## Li2AgAsS4 [P-42m]
ML-r2SCAN+rVV10 shifted to the HSE06 gap results
refractive index at 589 nm (across c): 2.41

## Y3MgS [Pm-3m], neutral S vacancy defect (VS)
ML-r²SCAN results
change of the net moment by a vacancy: 0.002 μB